Approximate values from a learned model for possibly hypothetical materials

ML-r2SCAN meta-GGA gives the RbBaB3O6 (21-31) surface (P6_322) an ionization energy of 4.84 eV.
ML-r2SCAN+rVV10 gives the Ba2Sc2Se5 (112) surface (Ima2) an ionization energy of 5.02 eV.
ML-r2SCAN meta-GGA gives the B8SbAs5P2 (100) surface (P4) an ionization energy of 5.19 eV.
ML-r2SCAN meta-GGA gives the Mg3Ra7F20 (100) surface (Cmmm) an ionization energy of 6.97 eV.